Estimates for ideal, clean interfaces

{"compound": "LaZn (100)/Sr2Nb5O9 (001) junction", "method": "surrogate r2SCAN+rVV10", "W_sep [J/m2]": 2.21}
{"compound": "Rh (111)/TaSb2 (20-1) junction", "method": "surrogate r2SCAN+rVV10", "W_sep [J/m2]": 3.03}